Machine-learning estimates for materials that may not exist

ML-r2SCAN run on Ti4Fe3Rh (C2/m) finished: bulk elastic modulus = 153 GPa
ML-r2SCAN+rVV10 run on Zn4Te2SeS (I-4) finished: bulk elastic modulus = 62 GPa
ML-r2SCAN run on Zr2TiRh2In3 (Amm2) finished: bulk elastic modulus = 128 GPa
ML-r2SCAN run on Y3U2Co3B4 (Pmm2) finished: bulk elastic modulus = 104 GPa